Among its properties, Cd2Rh2WO8 has an ML-estimated ionization energy IE of 5.60 electronvolts.